Rough figures, taken from calculations and perturbed at random

Formula  Space group  System  Theory  Remark  Result
bixbyite In2O3  Ia-3  pair made of Zn substituting for In and Si substituting for In  approximate hybrid DFT (HSE06)  the host may rearrange around Si_In–Zn_In(+2)  (2+/+) CTL above the VBM 0.28 eV
AlN  -  pair made of a N vacancy and Si substituting for Al  approximate hybrid DFT (HSE06)  Si_Al–v_N(-4) may not be converged  pairing energy (Si_{Al}′ + V_{N}′′ + e⁻ -> (Si_{Al}–V_{N})′′′′, isolated defects minus complex) 2.38 eV